Machine-learning estimates, not calculations

Compound	Space group	Case	Method	Remark	+1/0 level below the conduction band minimum [eV]
4H-SiC	P63mc	single B atom replacing Si with the Sr-on-C substitution as its nearest neighbour	estimated HSE06	shallow levels aren't counted	1.65